Estimated by a model fitted to DFT

- monoclinic HfO2, 1NN complex of substitutional As on the O site with the Nb_Hf substitutional defect: ML-estimated HSE06 neutral binding energy 2.31 eV
- quartz (SiO2) in P3221, nearest-neighbour pair of one Zn atom in place of a host Si atom and Se substituting for O: ML-predicted HSE06 complex binding energy for total charge +3 5.94 eV
- InGaZnO4 in P2/m, P_O substitution paired with an extra, interstitial H atom, an ordered alloy: surrogate HSE06 (remark: shallow levels aren't counted) energy of the +2/0 transition above the valence band top 1.51 eV
- rutile SnO2 in P42/mnm, complex of an As_O substitution and an extra, interstitial nickel atom: ML-estimated HSE06 binding energy (attraction positive) for As_O(+5) + Ni_i(+2) → As_O–Ni_i(+7) -2.43 eV
- cubic Y2O3, single Sn atom replacing Y as a nearest neighbour of Ge at a site normally held by Y: ML-HSE06 complex binding energy, Ge_Y(-2) + Sn_Y(-1) → Ge_Y–Sn_Y(-3) 0.07 eV
- bulk 2H-WSe2, +2 state of interstitial Hf: surrogate HSE06 migration energy 1.79 eV
- monoclinic ZrO2 in P21/c, nearest-neighbour configuration of substitutional P on the O site and La on the Zr sublattice: estimated HSE06 (remark: shallow levels aren't counted) transition level above valence band (+1/0) 2.7 eV
- zinc-blende GaAs in F-43m, one Cd atom in place of a host Ga atom and the O_i defect on neighbouring sites: ML-HSE06 energy lowering upon pairing, Cd_Ga(-1) + O_i(0) → Cd_Ga–O_i(-1) -0.04 eV
- cubic BN, +1 state of mobile interstitial K: ML-r2SCAN energy barrier for diffusion (excluding formation) 1.76 eV
- silicon, complex of the Fe interstitial and Sb substituting for Si at nearest-neighbour separation: ML-predicted HSE06 binding energy for all-neutral constituents 0 eV
- 4H-SiC in P63mc, nearest-neighbour pair of substitutional Be on the Si site and N occupying one Si site: ML-HSE06 (remark: shallow levels aren't counted) transition level for -1/-2 relative to the VBM 2.95 eV
- hafnon, HfSiO4, substitutional Mg on the Si sublattice beside substitutional Be on the Si sublattice: ML-predicted HSE06 binding energy for Be_Si(+1) + Mg_Si(+1) → Be_Si–Mg_Si(+2) 1.2 eV